(110)-oriented Y3Si3Te4 surface (space group I-43d, No. 220), from the bulk band edges
functional: ML-DFT-r2SCAN
ionization energy: 4.78 eV